Learned estimates of DFT results (not simulated directly):

Calculations on the (100) surface of Ag1 In1 O4 Sb1 (Imma) with ML-r²SCAN yield a work function φ of 4.46 eV. Calculations on O13 P4 Rb2 Si1 (P-1) with ML-r²SCAN+D4 yield a bulk modulus K of 36.9 GPa. With ML-r²SCAN+rVV10 with HSE06 band edges, we obtain for Hf₂N₂S (01-11) [P-3m1]/CaZn₂As₂ (0001) [P-3m1] a valence band offset ΔEv (positive if lower in CaZn₂As₂) of -1.16 eV. With ML-PBE0, we obtain for Ba5 O15 Pa4 (P4₂/ncm) (remark: without LO-TO splitting) a highest-frequency Γ mode without LO–TO splitting of 794 cm-1. Calculations on Li on Zn's site in MgZnF4 (C2/m) (in the growth that favours it most) with ML-r²SCAN+rVV10 with HSE06 band edges (remark: further charges may be stable) yield an E_form (EF at midgap) of -0.43 eV. Calculations on CuScO₂ (10-10) [P6₃/mmc]/BaBr₂ (001) [Pnma] with ML-r²SCAN+rVV10 with HSE06 band edges yield a valence band offset ΔEv (positive if lower in BaBr₂) of 0.98 eV. Calculations on Ba1 La2 Se4 (Cmcm) with ML-r²SCAN+rVV10 yield a conduction-band effective mass of 0.63 m0. With ML-r²SCAN with hybrid band edges, we obtain for amorphous Mg0.9Ti0.1O1.1 on SiGe3 (remark: a learned potential made the glass; this method failed a lab check) an electron barrier height of 2.25 eV. With ML-r²SCAN+rVV10, we obtain for P4mm PbTiO3(100) on C2/c Bi2Se3O10(110), fit 2 (remark: this method failed a lab check) a work of separation of 0.74 J m-2. Calculations on the (110) surface of B8 C1 Hf1 Ta4 Ti3 (I4mm) with ML-r²SCAN yield a work function φ of 4.28 eV. With an ML model of a learned potential, we obtain for amorphous SiTeSe (atomic ratio Si:Te:Se = 13:27:60) a mass density of 4.26 g/cm^3. With ML-r²SCAN+rVV10 with HSE06 band edges, we obtain for Mg incorporated on the Al sublattice (Mg(Al)) in Al1 Sb1 (P6₃mc) (remark: further charges may be stable) a (0/-) CTL above the VBM of 0.04 eV. With ML-r²SCAN, we obtain for As3 La8 N1 Te4 (R-3m) (remark: without LO-TO splitting) a highest-frequency Γ mode without LO–TO splitting of 250 cm-1. With ML-r²SCAN and PBEsol+U, we obtain for Al4 As3 Cd1 P1 Se1 (R3m) a static relative permittivity of 10.6. With ML-r²SCAN+rVV10, we obtain for Ca1 K2 Np1 Te4 (P2/m) a predicted electronic band gap of 0.70 eV. Calculations on Ca1 Mo1 O6 Pb2 (P2₁/c) with ML-HSE06 yield a clamped-ion dielectric permittivity ε(∞) of 5.50.